These calculated values have been blurred a little, so none is exact.

According to approximate DFT-r2SCAN, the energy of the Ga-site substitutional defect in the first atomic layer on the Al0.5Ga0.5As side, relative to the primary interface site for Al- or Ga-site Si at the Al0.5Ga0.5As-on-GaAs(001) interface (1.56 × 10¹⁴ atoms per square centimeter) equals 0.0 eV.
With the approximate r2SCAN with HSE06 band edges functional, the p-type SBH for AgZn/AlP(001) (remark: this method failed its lab check) works out to 1.7 eV.
For a system consisting of the gallium dopant occupying germanium site 3, surrounded by 4 Ti, 2 Ge and 1 Si, in the film of an a-Ti0.50(Si,Ge)0.50-on-Si0.5Ge0.5 contact (sample 4), the approximate r2SCAN (Ansatz, unrelaxed, k points: 4) change in electron Schottky barrier height is -0.03 eV.
For diffusion of nickel-site molybdenum via nickel vacancies in nickel, the E_b (solute–vacancy, positive = attractive) at the approximate DFT-r2SCAN level of theory is about 0.08 eV.
With approximate DFT-HSE06, the E_b for neutral pair from neutral constituents (positive if bound) for Ca on Al's site next to Ge on Al's site in wurtzite AlN (P63mc) is about 5.2 eV.
